Compound, Symmetry, Case, Method, Remark, Result
Sc5Hf3N8, R-3m, -, ML-r2SCAN, -, estimated band gap 0.00 eV
Cu (111)/rhombohedral trifluoride-structured AlF3 (11−20) interface, -, -, ML-r²SCAN+rVV10, this method failed a lab check, work of separation 0.28 J/m²
Y3MgCuAu2F2, "Amm2, No. 38", -, ML-r2SCAN, -, plasma frequency 3.50 eV
RaLa8CoSi6O26, "P3, No. 143", -, ML-r²SCAN+U, -, estimated band gap 3.81 eV
"In0.1875Ga0.8125As0.6875Sb0.3125/Ga0.0625In0.9375P, (001) orientation, at the in-plane lattice constant of AlAs0.75Sb0.25", -, -, ML-HSE06+SOC, this method failed a lab check, hole barrier from the first layer into the second 0.80 eV
Pt (111)/β-YF3-structured YF3 (010) interface, -, -, ML-r²SCAN+rVV10 with HSE06 band edges, -, electron barrier 4.89 eV
film of fluorite-type PtIn2 (110) on body-centered cubic W (110), -, -, ML-r²SCAN+rVV10, this method failed a lab check, work of separation 3.22 J/m²
FeAuGa4, "I41/amd, No. 141", (112) facet, ML-RPBE, -, adsorption energy of H by RPBE -0.07 eV
β-Ga2O3 (001)–Co interface, -, -, ML-r2SCAN, -, interface energy 2.64 J/m²
Ni4Ir2In2C, P4/mmm, -, ML-r2SCAN, -, estimated band gap 0.00 eV
"cubic CdS (110) grown on orthorhombic Rb2PtS2 (001), coincidence cell 3", -, -, ML-r²SCAN+rVV10 with HSE06 band edges, -, valence offset (film less substrate) -2.12 eV
TlTmS2, "R-3m, No. 166", "(10-14) facet, from the bulk band edges", ML-HSE06, 4f levels left out, ionization energy 4.57 eV
OsIr on amorphous Al2O3, -, -, ML-r2SCAN, a learned potential made the glass, unrelaxed work of separation 1.64 J/m²
SiGe (100)–YPt3 interface, -, -, ML-r2SCAN, -, interface energy -0.35 J/m²
YGa3Ti2Se10, "C2/m, No. 12", (001) facet, ML-r²SCAN+rVV10, -, surface energy 0.19 J/m²
orthorhombic Ni2Si (101) contact on orthorhombic BaMgF4 (010), -, -, ML-r²SCAN+rVV10 with HSE06 band edges, this method failed a lab check, electron barrier 3.20 eV
HfSnMnZn, "P4mm, No. 99", -, ML-r2SCAN, -, estimated band gap 0.00 eV
ZnIn2SnAs4, I-42m, "(001) surface, from the bulk band edges", ML-r²SCAN+rVV10, -, ionization energy 4.72 eV
silver indium oxide, "I-42d, No. 122", O_In, ML-r²SCAN with HSE06 band edges, further charges may be stable, transition level above valence band (0/-1) 0.82 eV
amorphous Zn50Si30In14Ni6 oxide, -, -, ML-r²SCAN+rVV10, a learned potential made the glass, Young's modulus 87 GPa
YTaB4, "F-43m, No. 216", (110) facet, ML-r2SCAN, -, work function 3.69 eV
GaP2O6F, "C2/c, No. 15", (010) facet, ML-r2SCAN, -, ionization energy 9.13 eV
amorphous C31H40Si29 at 2.090 g/cm³, -, -, ML-r²SCAN+rVV10, a learned potential made the glass, formation energy -0.01 eV/atom
La4SbO4Br, "C2/m, No. 12", -, ML-r2SCAN, -, electronic permittivity by r2SCAN 6.93
"glassy In–Ag–Sn–Se (18 at.% In, 6 at.% Ag, 6 at.% Sn and 70 at.% Se)", -, -, ML-r2SCAN, a learned potential made the glass, static dielectric constant 18.3
"CdTe0.875Se0.125/MgTe, (001) orientation, at the in-plane lattice constant of Zn0.1875Cd0.8125Te", -, -, ML-HSE06+SOC, this method failed a lab check, electron barrier from the first layer into the second 1.18 eV
CuMgO2, "Pmma, No. 51", -, ML-r²SCAN+U, -, shear modulus 85 GPa
BiOsSbO7, P21, -, ML-HSE06, -, estimated band gap 1.16 eV
ZrNiZn, "P-62m, No. 189", (11-21) facet, ML-r2SCAN, -, adsorption energy of NH3 by r2SCAN -1.22 eV
HfSi2 on GaAs(110), -, -, ML-r2SCAN, -, interface energy 0.70 J/m²
Y2CoS, "P63mc, No. 186", -, ML-r²SCAN+rVV10, -, shear modulus 41.7 GPa
NbTe3IrSe2, I4, (110) surface, ML-RPBE, -, adsorption energy of N by RPBE 1.28 eV